Machine-learned estimates follow: all values approximate what the named method would give, and none is a calculation or measurement. Some random noise has been added.

Entry for an extra Ru atom between lattice sites placed at the Lu3Si5-on-Si(111) interface (remark: an idealized interface): estimated r2SCAN best-site segregation energy (interface minus semiconductor interior) = about -1.86 eV.
If you need the interfacial segregation energy for an extra W atom between lattice sites located at the Si(110)/Sc3In boundary (remark: an idealized interface), estimated r2SCAN gives -1.8 eV.
Turning to a substitutional Bi atom in the interfacial region of ZrGe2/Ge(111) (remark: an idealized interface), the estimated r2SCAN minimum segregation energy (interface minus semiconductor interior, at the most favourable site) amounts to about -1.55 eV.
In this work, the bulk-to-interface segregation energy for Sb on the Ge sublattice at the interface of Ge(111) with an overlayer of Ni2Si (remark: an idealized interface) at the estimated r2SCAN level is -0.97 eV.
Density functional theory with estimated r2SCAN puts the segregation energy (negative when the best interface site is more stable than a site inside the semiconductor) for a substitutional Ge atom at the buried interface of Pt-covered Si(110) (remark: an idealized interface) at about 0.3 eV.
Method: estimated r2SCAN; property: energy of segregation (dopant at the optimal interface site minus dopant in the semiconductor); structure: Te on a host lattice site at the interface of ScSi on Ge(110) (remark: an idealized interface); value: -2.42 eV.
The dopant segregation energy (best interface site relative to the semiconductor interior, negative if the interface is preferred) that estimated r2SCAN assigns to the W (bcc)/SiGe(110) heterointerface hosting Ti at an interstitial site (remark: an idealized interface) is -2.5 eV.
Estimated interface segregation energy (referenced to the dopant inside the semiconductor, negative if the best interface site attracts it) for the HfC/SiGe(001) interface with Be at a site normally held by Si (remark: an idealized interface) (estimated r2SCAN): -1.3 eV.
Question: For PdCu3 on SiGe(110) with one Se atom in place of a host Si atom at the interface (remark: an idealized interface), what is the segregation energy per dopant atom in estimated r2SCAN? Answer: -2.0 eV.
What does estimated r2SCAN give for the best-site segregation energy of interstitial vanadium in the interfacial region of NiGe/Si(001) (remark: an idealized interface)? about -1.84 eV.
Going by estimated r2SCAN, the best-site segregation energy for TiN on Si(110) with one Fe atom in an interstitial position at the interface (remark: an idealized interface) should be -2.6 eV.
For an interface between Sc5Si3 and Si(111) containing one Ni atom in an interstitial position (remark: an idealized interface), we find the estimated r2SCAN segregation energy per atom (most stable interface position minus a position inside the semiconductor) to be -1.47 eV.
For the Te-on-Si substitution placed at the Ga (α-gallium)-on-Si(110) interface (remark: an idealized interface), the estimated r2SCAN segregation energy (dopant energy at the best interface site minus that inside the semiconductor) is -2.0 eV.
Result for a single H interstitial at the interface between amorphous Tb2O3 and Si(001) (remark: an idealized interface; a learned potential made the glass), estimated r2SCAN level, interface segregation energy: -2.15 eV.
